Values estimated by a neural network for known or invented materials

[ML-r²SCAN] MnPt2Zn (I4/mmm): d ln M/d ln V = 0.35
[ML-r2SCAN+rVV10 shifted to the HSE06 gap] K2TlCrCl6 (R3): Abbe no. = 15.2
[ML-r2SCAN+rVV10] SSe (Fm-3m): elastic tensor component C44 = 1.9 GPa
[ML-r²SCAN] Ca4AgZn2 (I4/mmm): imaginary part of the dielectric constant due to interband transitions at 0.75 eV = 42.7
[ML-r²SCAN] Mo16Pd31Ir (Fmm2): elastic modulus = 238 GPa
[ML-r²SCAN] MgGeN2 (I-42d): total infrared intensity = 3554 km/mol
[ML-r²SCAN] Y4GaCu3Pd8 (Cmm2): optical absorption per unit volume of a small spherical particle in water between 400 and 700 nm = 18.3 μm²/μm³
[ML-r2SCAN+U] Al6Ga2Ag3Se9F4 (P-1): vibrational Helmholtz energy A_vib at 100 K = 31.4 meV atom⁻¹
[ML-r²SCAN] Nb5Mo4 (Cm): position of the lowest plasmon resonance = 10.9 eV
[ML-r²SCAN] ScCoAl4 (Pmma): DOS(EF) = 0.300 per eV per atom
[ML-r²SCAN] ScGe2Os (P4/mmm): CIELAB lightness L* = 77.5
[ML-r2SCAN shifted to the HSE06 gap with spin–orbit coupling] Cs2BiWO4(AsO4) (Ibca): birefringence in the long-wavelength limit = 0.030